Estimated by a model fitted to DFT

Task: estimate the estimated HSE06 result for the Au_C-N_C complex in cubic diamond (C).
Answer: binding energy for Au_C(-1) + N_C(0) → Au_C–N_C(-1) 4.62 eV

Q: What does ML-estimated HSE06 give for N on O's site next to Sn on Hf's site in monoclinic HfO2 [P21/c]?
A: The binding energy (positive if they attract) (N_O(-1) + Sn_Hf(-2) → N_O–Sn_Hf(-3)) is -0.6 eV.

Q: What does ML-predicted r2SCAN give for Sr migration by the vacancy mechanism in Y2O3 [Ia-3] (bixbyite, on Y's site, paired with a vacancy of Y, charge -4)?
A: The diffusion barrier is 2.67 eV.

Q: What does ML-HSE06 give for a nearest-neighbor pair of tantalum in place of one indium atom and an oxygen atom occupying a phosphorus site in ZB InP (remark: shallow levels aren't counted)?
A: The +1/0 level, VBM-referenced is 1.29 eV.

Task: estimate the ML-predicted HSE06 result for a complex of the Zn_Ga substitutional defect and one Fe atom in an interstitial position at nearest-neighbour separation in beta-Ga2O3.
Answer: binding energy (positive if they attract) (Zn_Ga(-1) + Fe_i(+1) → Zn_Ga–Fe_i(0)) 0.66 eV

Task: estimate the estimated HSE06 result for the Na_Zr-Cu_i pair in monoclinic ZrO2.
Answer: binding energy in the neutral charge state 6.94 eV

Q: What does ML-predicted HSE06 give for the W_Si-V_O pair in orthorhombic Si2N2O?
A: The pair binding energy at total charge +1 is 1.61 eV.

Q: What does ML-predicted HSE06 give for diffusing Br interstitials [+1] in rutile SnO2?
A: The migration enthalpy is 0.53 eV.

Task: estimate the estimated r2SCAN result for vacancy-mediated S_Te (V_Te partner), q = 0 in CdTe [F-43m] (zinc-blende).
Answer: migration enthalpy 1.59 eV

Q: What does ML-predicted HSE06 give for a complex of an As atom occupying a Ti site and I at an O site in rutile TiO2?
A: The pair binding energy at total charge +2 is 0.27 eV.

Q: What does ML-estimated HSE06 give for substitutional Ga on the Si site in the first coordination shell of interstitial Cl in 4H-SiC?
A: The equilibrium binding energy at the conduction band's bottom is -0.14 eV.

Task: estimate the ML-estimated HSE06 result for a nearest-neighbor pair of an Y_In substitution and C replacing an O atom in bixbyite In2O3.
Answer: binding energy with pair and constituents neutral -0.16 eV